Q: What does ML-r2SCAN give for AlZrAg2 (space group Fm-3m, #225)?
A: The Drude plasma energy ħΩ_p is 5.02 eV.

Q: What does ML-r2SCAN give for MnCo2CaO6 (space group P-1, #2)?
A: The high-frequency dielectric constant is 6.19.

Q: What does an ML model of an optimally tuned hybrid with spin-orbit coupling give for CuIn31TiMgP33 (space group P-43m, #215)?
A: The estimated band gap Eg is 0.83 eV.

Q: What does ML-r2SCAN give for a Tl3Be/a-ZrO2 stack (remark: a learned potential made the glass; this method failed a lab check)?
A: The effective workfunction Φ_eff is 3.77 eV.

Q: What does ML-r2SCAN with HSE06 band edges give for an YPt2/ZnTe(001) Schottky junction (remark: this method failed a lab check)?
A: The n-type Schottky barrier is 0.92 eV.

Q: What does ML-r2SCAN give for amorphous SiO2/HfO2 with a mixed-oxide dipole layer (75% Th, 25% Mo) (remark: a learned potential made the glass; this method failed a lab check; the HfO2 is largely crystalline)?
A: The shift in threshold voltage is -0.314 V.

Task: estimate the ML-HSE06 result for CuCeSrS4 (space group P21/m, #11).
Answer: estimated band gap Eg 0.10 eV

Q: What does an ML model of a learned potential give for amorphous As16Si16Se58Te10?
A: The ρ_mass is 3.82 g cm⁻³.

Q: What does ML-r2SCAN+rVV10 give for amorphous 74.6TiO2·17.2Ta2O5·7.1BaO·1.2Nb2O5 (remark: a learned potential made the glass)?
A: The Young modulus is 103 GPa.

Q: What does ML-r2SCAN give for CdAg2SiSe4 (space group Pc, #7)?
A: The E_f is -0.46 eV atom⁻¹.

Task: estimate the ML-r2SCAN with HSE06's shift result for amorphous Zr16Te13Se71 (remark: a learned potential made the glass; this method failed a lab check).
Answer: estimated optical band gap (Tauc) 1.20 eV

Task: estimate the ML-r2SCAN result for Sn4Pt3Co (space group Cmce, #64).
Answer: electrical resistivity at 300 K 18.8 μΩ cm

Task: estimate the ML-r2SCAN+rVV10 with HSE06 band edges result for Ir(001) on MgSiN2(100) (β-NaFeO2 structure).
Answer: n-type Schottky barrier 3.47 eV

Task: estimate the ML-r2SCAN+rVV10 result for CsRbP2S6 (space group Pmmn).
Answer: average electron effective mass 1.54 mₑ

Task: estimate the ML-r2SCAN result for the (0001) surface of W2Ru3Os3 (space group P-3m1).
Answer: ΔE_C* (r2SCAN) 1.39 eV

Task: estimate the ML-r2SCAN+rVV10 result for the (212) facet of TaCuNa2Se4 (space group P-42m, #111) (from the bulk band edges).
Answer: ionization energy 4.88 eV

Task: estimate the ML-r2SCAN result for amorphous Zn64Si21S15 oxide (remark: a learned potential made the glass).
Answer: total dielectric constant (electronic + ionic) 9.0

Q: What does ML-r2SCAN+rVV10 give for fcc Cu(100) grown on triclinic Ca2V2O7(001) (remark: this method failed a lab check)?
A: The work of separation is 0.80 J/m2.

Task: estimate the ML-r2SCAN+rVV10 result for the (001) facet of Al4ScAs5 (space group P21, #4).
Answer: specific surface energy 0.87 J/m2

Q: What does ML-r2SCAN give for crystalline Ti3ZrC4 on amorphous ZrO2 with 4.5 O/nm² between them (remark: a learned potential made the glass; this method failed a lab check)?
A: The effective workfunction Φ_eff is 3.56 eV.

Q: What does ML-HSE06 with spin–orbit coupling give for the In0.5Al0.5As0.0625P0.9375–HgCdSe (25% Hg) heterointerface, pseudomorphic on GaAs(001) (remark: this method failed a lab check)?
A: The valence band lineup (In0.5Al0.5As0.0625P0.9375 measured from Hg0.25Cd0.75Se) is -0.28 eV.

Task: estimate the ML-r2SCAN+U result for Ta2CoSrNa2O8 (space group P21/c, #14).
Answer: mh* 4.0 mₑ

Q: What does ML-r2SCAN give for LaGaN2 (space group Pna21)?
A: The isotopically pure average lattice thermal conductivity at 300 K (r2SCAN, BTE) is 4.7 W m⁻¹ K⁻¹.

Q: What does ML-r2SCAN give for IrCaRb2O6 (space group Fm-3m, #225)?
A: The estimated band gap Eg is 0.00 eV.